Estimated by a model fitted to DFT

Crystal  Space group  System  Functional  Remark  Result
boron nitride  P6_3/mmc, No. 194  interstitial Cu diffusion, hexagonal, q = +2  estimated r2SCAN meta-GGA  -  migration barrier 0.25 eV
magnesium oxide  -  interstitial Sn diffusion, q = 0  surrogate r2SCAN meta-GGA  -  migration barrier 0.87 eV
germanium dioxide  P4_2/mnm, No. 136  interstitial In diffusion, rutile, q = +1  ML-r2SCAN meta-GGA  -  migration barrier 0.96 eV
fluorite calcium fluoride  -  Sc_{Ca}-Zr_{Ca}  ML-predicted HSE06 hybrid DFT  shallow levels aren't counted  (3+/2+) triple donor level above the valence band 6.26 eV
4H-silicon carbide  -  Au_{C}-C_{Si}  ML-predicted HSE06 hybrid DFT  -  binding energy Eb for (Au_{C}–C_{Si})^• formed from Au_{C}^• + C_{Si}^× (energy released on pairing) 2.02 eV
monoclinic HfO2  P21/c  In on Hf's site next to Mn on Hf's site  ML-HSE06 hybrid DFT  -  binding energy Eb for (In_{Hf}–Mn_{Hf})^× formed from In_{Hf}′ + Mn_{Hf}^• (energy released on pairing) 0.4 eV
gallium arsenide  -  Be_{Ga}-W_{Ga}  surrogate HSE06 hybrid DFT  shallow levels aren't counted  (1+/0) donor level above the valence band 0.65 eV
HZO  Pc, No. 7  Cd_{Zr}-Mg_{Zr}, an ordered alloy  ML-predicted HSE06 hybrid DFT  -  binding energy Eb for (Cd_{Zr}–Mg_{Zr})′′ formed from Cd_{Zr}′ + Mg_{Zr}′ (energy released on pairing) 0.81 eV
indium phosphide  -  Hf_{In}-V_{In}  ML-predicted HSE06 hybrid DFT  shallow levels aren't counted  (0/1-) acceptor level above the valence band 0.38 eV
low quartz (silica)  -  F_{O}-Sr_{Si}  surrogate HSE06 hybrid DFT  shallow levels aren't counted  (2+/1+) double donor level above the valence band 0.48 eV
β-Ga2O3  C2/m  Cd on Ga's site next to Si on Ga's site  estimated HSE06 hybrid DFT  -  binding energy Eb for (Cd_{Ga}–Si_{Ga})^• formed from Cd_{Ga}^× + Si_{Ga}^• (energy released on pairing) 0.29 eV
molybdenite (molybdenum disulfide)  P6_3/mmc, No. 194  Nb_{Mo}-Re_{Mo}  estimated HSE06 hybrid DFT  -  binding energy Eb for n-type limit, EF = Ec (energy released on pairing) -0.07 eV
aluminum arsenide  -  interstitial Mo diffusion, q = +4  ML-HSE06 hybrid DFT  -  migration barrier 1.97 eV
carbon  Fd-3m, No. 227  diffusion of C-site Pt via C vacancies, diamond-cubic, q = 0  ML-HSE06 hybrid DFT  -  migration barrier 8.91 eV
Si2N2O  Cmc21  I on O's site next to Y on Si's site  ML-HSE06 hybrid DFT  -  binding energy Eb for (I_{O}–Y_{Si})^•• formed from I_{O}^• + Y_{Si}^• (energy released on pairing) 2.21 eV
zinc-blende SiGe  -  As_{Ge}-In_{Ge}, an ordered alloy  ML-HSE06 hybrid DFT  -  binding energy Eb for p-type limit, EF = Ev (energy released on pairing) 0.36 eV
scandium oxide  Ia-3, No. 206  interstitial Mn diffusion, bixbyite, q = 0  ML-predicted r2SCAN meta-GGA  -  migration barrier 0.98 eV
ZnTe  F-43m  Si on Zn's site next to interstitial Cu  ML-estimated HSE06 hybrid DFT  -  binding energy Eb for n-type limit, EF = Ec (energy released on pairing) 0.71 eV
gallium nitride  -  Cl_{N}-F_{N}  ML-estimated HSE06 hybrid DFT  -  binding energy Eb for EF = Ev + Eg/2 (energy released on pairing) -1.41 eV
ZnSe  F-43m  Sr migration by the vacancy mechanism, zinc-blende, on Zn's site, paired with a vacancy of Zn, charge -2  ML-r2SCAN meta-GGA  -  migration barrier 1.72 eV
silicon  -  Ge_{Si}-V_{Si}  ML-estimated HSE06 hybrid DFT  shallow levels aren't counted  (1+/0) donor level above the valence band 0.21 eV
wurtzite ZnO  P63mc  As on Zn's site next to In on Zn's site  estimated HSE06 hybrid DFT  shallow levels aren't counted  (4+/3+) transition level above the valence band 0.72 eV
aluminum nitride  -  As_{N}-Fe_{Al}  ML-estimated HSE06 hybrid DFT  -  binding energy Eb for (As_{N}–Fe_{Al})′ formed from As_{N}^× + Fe_{Al}′ (energy released on pairing) 0.52 eV
cubic boron arsenide  -  Se_{As}-Y_{B}  ML-predicted HSE06 hybrid DFT  shallow levels aren't counted  (1+/1-) transition level above the valence band 1.71 eV